Estimates from a network trained on simulations

According to ML-DFT (r2SCAN), a single ruthenium impurity atom in In in I4/mmm, no. 139 has a heat of solution with respect to the pure elemental solute of 1.3 eV.

At the ML-DFT (r2SCAN) level, La$_3$Ni$_2$Zn$_2$Si$_4$ in Immm, no. 71 shows a Drude plasma energy ħΩ_p of 3.0 eV.

At the ML model of a dielectric-dependent hybrid + spin-orbit coupling level, β-Ga2O3/β-Al0.75In0.5Ga0.75O3 on β-Al0.5In0.5GaO3(010) (remark: this method failed a lab check) shows a conduction-band edge of β-Al$_{0.75}$In$_{0.5}$Ga$_{0.75}$O$_3$ above that of β-Ga$_2$O$_3$ of 0.1 eV.

At the ML-r2SCAN+rVV10 level, the (103) face of HgZnSn$_2$P$_4$ in I$\bar{4}$2m, no. 121 (from the bulk band edges) shows an E$_{vac}$ − E$_{VBM}$ of 5.2 eV.

According to ML-DFT (r2SCAN), CrSnS$_2$ in R$\bar{3}$m, no. 166 has an estimated E$_{gap}$ of 0.0 eV.

According to ML-DFT (r2SCAN), Li3AlSb2 in Ibam (remark: without LO-TO splitting) has a maximum zone-center phonon frequency (no LO-TO splitting) of 369 cm-1.

According to ML-DFT (r2SCAN), the HfTa/a-HfSiO$_4$ interface (remark: a learned potential made the glass; this method failed a lab check) has a gate electrode EWF of 4.0 eV.

According to ML-r2SCAN+rVV10, a Ru (10$\bar{1}$1) contact to arsenene monolayer has an unrelaxed work of adhesion of 2.9 J/m^2.

At the ML-r2SCAN+rVV10 level, Be$_2$CON$_2$ in Pmn2$_1$, no. 31 shows an estimated E$_{gap}$ of 3.1 eV.

According to ML-DFT (r2SCAN), the (100) face of Zn$_2$InPt$_6$W$_3$ in P4/mmm, no. 123 has a work function Φ of 4.7 eV.

At the ML-DFT (r2SCAN) level, NdNiFe$_2$ in Cmcm, no. 63 shows a bulk resistivity at room temperature of 48 uOhm cm.

At the ML-GW (G0W0@r2SCAN) level, Na$_3$AlTe$_3$ in Pnma, no. 62 shows an estimated E$_{gap}$ of 3.6 eV.